Every entry in this file is a machine-learned estimate of what the listed functional would return, not a calculated or measured result. Some random noise has been added.

The short answer is that the ML-HSE06 hybrid DFT binding energy Eb for neutral defects (energy cost of separating the pair) for a defect pair of F-site As and Zr in an interstitial position (As_F–Zrᵢ) in Ca1 F2 (Fm-3m) is about 6.4 eV.
According to ML-HSE06 hybrid DFT, the E_b (neutral pair from neutral constituents, energy released on pairing) for a vacancy of Al next to Zr on La's site in rhombohedral LaAlO3 (R-3c) equals 4.7 eV.
Property: binding energy (positive if they attract) (between neutral defects); system: the S interstitial paired with the Cu interstitial (S$_{i}$–Cu$_{i}$) in zinc telluride (ZnTe); ML-HSE06 hybrid DFT value: 1.8 eV.
Within ML-HSE06 hybrid DFT, the binding energy of the complex (positive if bound) for neutral defects for a Mn–Nb defect pair (Mn_In–Nb_In) in bixbyite In2O3 (Ia-3) comes to -0.17 eV.
For the pair binding energy (neutral pair from neutral constituents, isolated defects minus complex) for the Ni–Ru complex (Niᵢ–Ruᵢ) in anatase TiO₂, the ML-HSE06 hybrid DFT value is 0.4 eV.
When interstitial Hf next to interstitial Zr in zinc-blende ZnSe (F-43m) is treated with ML-HSE06 hybrid DFT, the association energy (> 0 is attractive) for neutral defects is 1.37 eV.
Applied to Cu at an interstitial site adjacent to vanadium at an interstitial site in cubic GaAs, ML-HSE06 hybrid DFT gives the binding energy (positive if they attract) (between neutral defects) as 1.10 eV.
The value we adopt for the ML-HSE06 hybrid DFT association energy (> 0 is attractive) for neutral defects of the Nb–Ru complex (Nb_i–Ru_In) in bixbyite In2O3 is about 3.08 eV.
Density functional theory with ML-HSE06 hybrid DFT puts the pair binding energy for neutral pair from neutral constituents (isolated defects minus complex) for vanadium on C's site next to interstitial Na in C (Fd-3m) at 2.63 eV.
Modelling P on O's site next to interstitial Co in anatase TiO2 (I41/amd) with ML-HSE06 hybrid DFT, one finds that the E_bind for neutral defects (positive if bound) is about 2.7 eV.
Question: For Bi on O's site next to In on La's site in hexagonal La2O3 (P-3m1), what is the binding energy E<sub>b</sub> for neutral defects (isolated defects minus complex) in ML-HSE06 hybrid DFT? Answer: about 1.78 eV.
We report the ML-HSE06 hybrid DFT binding energy (positive if they attract) (between neutral defects) for a Zn–Br defect pair (Zn$_{\mathrm{Ti}}$–Br$_{\mathrm{O}}$) in rutile TiO$_{2}$ (P4$_{2}$/mnm) as 3.6 eV.
According to ML-HSE06 hybrid DFT, the binding energy (neutral defects, > 0 is attractive) for a platinum-for-tin substitution next to a hafnium-for-tin substitution (PtSn–HfSn) in rutile stannic oxide equals about 0.18 eV.
Entry for P substituting for Al paired with As substituting for Al in alpha-Al₂O₃: ML-HSE06 hybrid DFT Eb (neutral pair from neutral constituents, isolated defects minus complex) = 2.1 eV.
With the ML-HSE06 hybrid DFT functional, the binding energy (energy released when two neutral defects form a neutral pair) for one Cr atom in place of a host Te atom and an extra Hf atom on the monolayer side by side in MoTe2 monolayer works out to about 2.3 eV.
Going by ML-HSE06 hybrid DFT, the complex binding energy (neutral defects, positive = bound) for H on N's site next to interstitial Zr in BN (F-43m) should be 6.0 eV.
Result for the V_Zn–Se_O complex in monoclinic IGZO (P2/m, an ordered alloy), ML-HSE06 hybrid DFT level, pairing energy (neutral defects, positive if bound): 2.60 eV.
